Q: What does ML-r2SCAN+U give for AgBr6MnNa2 (P1, no. 1)?
A: The transport spin polarisation is 100 %.

Task: estimate the ML-r2SCAN result for Cr3NbS6 (R3, no. 146).
Answer: transport spin polarisation 98 %

Q: What does ML-r2SCAN give for Ba2LaNi3Pt6 (P4mm, no. 99)?
A: The transport spin polarisation is 16 %.

Q: What does ML-r2SCAN give for AlMnPt2 (P4/mmm, no. 123)?
A: The transport spin polarisation is 16 %.

Task: estimate the ML-r2SCAN result for BiCuNS (P4/nmm, no. 129).
Answer: transport spin polarisation -17 %

Task: estimate the ML-r2SCAN result for CrAu12Ga3 (P4/mmm).
Answer: transport spin polarisation 3 %

Task: estimate the ML-r2SCAN result for AlC3Fe24GaSc3 (Pm-3m, no. 221).
Answer: transport spin polarisation 48 %

Task: estimate the ML-r2SCAN+U result for AlNi2O4 (Fd-3m, no. 227).
Answer: transport spin polarisation 100 %

Q: What does ML-r2SCAN give for CoRuP (Pnma)?
A: The transport spin polarisation is 25 %.

Task: estimate the ML-r2SCAN result for Fe3O9RhTi2 (P-3m1, no. 164).
Answer: transport spin polarisation -68 %

Q: What does ML-r2SCAN give for Fe2Ni2Ru (C2/m)?
A: The transport spin polarisation is 44 %.

Q: What does ML-r2SCAN give for NiIr2V (I-4m2)?
A: The transport spin polarisation is -4 %.